Q: What does ML-r²SCAN+rVV10 give for the (010) surface of Lu2HfSnO7 (C2)?
A: The valence band maximum below the vacuum level is 6.2 eV.

Task: estimate the ML-HSE06 result for the (013) surface of ScRhO3 (Pnma) (from the bulk band edges).
Answer: valence band maximum below the vacuum level 6.2 eV

Task: estimate the ML model of a learned potential result for non-crystalline Ga₀.₆₉Sr₀.₃₁O₁.₃₄.
Answer: volumetric mass density 4.2 g/cc

Task: estimate the ML-r2SCAN result for YGe₃N₅ (P2₁2₁2₁).
Answer: ε_∞ 5.5